These calculated values have been blurred a little, so none is exact

{"formula": "monoclinic hafnium oxide", "case": "pair made of a W atom occupying a Hf lattice site and an Y atom occupying a Hf lattice site", "xc": "approximate hybrid DFT (HSE06)", "association energy (W_{Hf}⁺² + Y_{Hf}⁻¹ -> (W_{Hf}-Y_{Hf})⁺¹, > 0 is attractive) [eV]": 0.51}